A fitted model's guesses for known or invented materials

compound	symmetry	theory	formation energy from the elements [eV per atom]
Na2Cu2O3	No. 199	ML-r2SCAN meta-GGA	-1.10